Neural-network predictions for materials that may not exist.

[an ML model of a learned potential] a-GaAsTe (atomic ratio Ga:As:Te = 10:16:74): density ρ = 5.51 g/cm³
[ML-r²SCAN+rVV10] Sn4Se3S5 [I41/a, tetragonal], absolute temperature 300 K: κL (isotopically pure) = 2.45 W/m·K
[ML-r²SCAN] pyrite platinum pernitride: static dielectric constant κ = 17.3
[ML-r²SCAN+rVV10] a-Al–Si–Ge–O (17.8 at.% Al, 13.8 at.% Si, 4.7 at.% Ge and 63.7 at.% O) (remark: a learned potential made the glass): formation energy relative to the pure elements = -2.86 eV/atom
[ML-r²SCAN+rVV10 with HSE06 band edges] ZnTe (zinc telluride) [P63mc, hexagonal], Sb(Te) center, in the growth environment that most promotes this defect (remark: further charges may be stable): formation energy for EF in the middle of the band gap = 0.08 eV
[ML-r²SCAN] ClPdZnGe2 [I-4m2, tetragonal]: estimated E_gap = 0.00 eV
[ML-r²SCAN] MgAl3GePdW5 [P1], (201) surface: ΔE_O* (r2SCAN) = -1.95 eV
[ML-r²SCAN+rVV10] amorphous Sb13Ga34Ge9Te44 (remark: a learned potential made the glass): formation energy relative to the pure elements = -0.17 eV/atom